Estimates, from a fitted model

# ML-estimated volume per atom [Å³ per atom]; ML-estimated characteristic Debye temperature [K]
Mg<sub>6</sub>Al<sub>16</sub>Ir<sub>7</sub> (Fm-3m) = 15.7, 356
H<sub>6</sub>PdP<sub>4</sub>O<sub>4</sub> = 13.0, 264
K<sub>3</sub>LiNb<sub>4</sub>P<sub>2</sub>O<sub>17</sub> = 14.1, 436
ErAsS<sub>4</sub> = 23, 252
Ba<sub>2</sub>HfCO<sub>6</sub> = 14.4, 400
Re24W5 = 14.8, 369
CaEu<sub>2</sub>Se<sub>4</sub> = 26, 208
K<sub>2</sub>RhGeSe<sub>5</sub> = 27, 172
Rb<sub>2</sub>Ga<sub>2</sub>SiSe<sub>6</sub> = 29, 176
P<sub>6</sub>H<sub>4</sub>O<sub>2</sub>NCl = 15.9, 282
Y<sub>3</sub>TaSe<sub>7</sub> = 24, 243
Ca<sub>2</sub>Nb<sub>2</sub>SO<sub>10</sub> = 12.9, 415
Na<sub>2</sub>Cu<sub>2</sub>C<sub>4</sub>H<sub>4</sub>O<sub>13</sub> = 10.5, 387
Hg<sub>3</sub>Pt<sub>2</sub>Cl<sub>9</sub> = 26, 120
Zn11Fe2 = 14.4, 333
Ge<sub>2</sub>In<sub>3</sub>Yb<sub>3</sub>Zn = 23, 207
HoCd<sub>3</sub> = 23, 213
NaTmN3 = 13.3, 380
BaGeHNi = 19.5, 246
Li<sub>9</sub>TeH<sub>4</sub>SeN<sub>2</sub> = 12.2, 402
PGe2Au2 = 18.7, 212
K<sub>3</sub>PrAs<sub>2</sub>Se<sub>8</sub> = 31, 161
Ba<sub>3</sub>Ti<sub>3</sub>Al<sub>2</sub>O<sub>12</sub> = 13.7, 450
Mn<sub>3</sub>Co<sub>4</sub>As<sub>6</sub>O<sub>24</sub> = 12.1, 414
Cs<sub>4</sub>HgHSe<sub>4</sub>S<sub>0.04</sub>O<sub>0.46</sub> = 35, 113
CeNiMo<sub>3</sub>RhO<sub>13</sub> = 13.7, 372
KFeGe<sub>2</sub>O<sub>6</sub> = 13.6, 418
Ba<sub>3</sub>SnS<sub>4</sub> = 30, 226
La<sub>2</sub>TiPWAu<sub>2</sub> = 22, 198
Cs6TeH7SeO2F5 (P-1) = 21, 149
RbGd<sub>2</sub>Cu<sub>0.85</sub>Ag<sub>0.15</sub>S<sub>4</sub> (Cmcm) = 24, 256
Sr2CoH6C4O2F6 = 11.0, 327